Output of a DFT surrogate for known or invented materials (not calculations):

[ML-HSE06] GeInAsS [R3m, no. 160], missing indium atom (v(In)) (remark: further charges may be stable): (1+/0) defect level above the top of the valence band = 0.07 eV
[ML-r2SCAN+rVV10] PdBi2/1L-PtTe2 contact: unrelaxed work of adhesion = 0.46 J/m2
[ML-r²SCAN] Ag8Cd16Al8TeS31 [Cm], neutral S vacancy, S-rich: E_form = 2.43 eV
[an ML model of a dielectric-dependent hybrid + SOC] β-Al0.75In0.25GaO3/β-Al1.5In0.5O3 heterojunction, coherently strained to (010)-oriented β-Ga2O3 (remark: this method failed a lab check): VBO (β-Al0.75In0.25GaO3 − β-Al1.5In0.5O3) = 0.25 eV
[ML-r²SCAN] HfNiH3 (hafnium nickel hydride) [Pnma, no. 62]: rigidity modulus = 70 GPa
[ML-r2SCAN+U] BaYNiO4 (barium yttrium nickel oxide) [P4/nmm, no. 129]: B0 = 140 GPa
[ML-r²SCAN] μ-Ta6Co7(10-11) surface: γ_surf = 2.95 J/m2
[ML-r²SCAN] stack with a mixed oxide of zirconium (75%) and gallium (25%) between amorphous SiO2 and amorphous HfO2 (remark: a learned potential made the glass; this method failed a lab check; the HfO2 is largely crystalline): threshold voltage shift = -0.048 V